| Compound | Space group | Theory | Magnitude of the spin polarization at the Fermi level [%] |
|---|---|---|---|
| Mn2Fe3Co4Pt9 | P4/mmm | ML-DFT-r2SCAN | 41 |